Estimated by a model fitted to DFT

α-quartz SiO2 [P3221], Y on Si's site next to interstitial F by ML-HSE06 → reaction energy gain for Y_Si(+1) + F_i(+1) → Y_Si–F_i(+2) 1.09 eV